Rough figures, taken from calculations and perturbed at random

## monoclinic HfO2, substitutional C on the O site next to substitutional C on the O site
approximate HSE06 results
remark: a level of C_O–C_O may be missing
binding energy E_b for (C_O–C_O)^0 from C_O^- + C_O^+ (energy cost of separating the pair): 5.27 eV

## 4H-SiC, C-on-Si antisite next to a C-on-Si antisite
approximate HSE06 results
binding energy E_b for (C_Si–C_Si)^+ from C_Si^0 + C_Si^0 + h⁺ (energy cost of separating the pair): -0.29 eV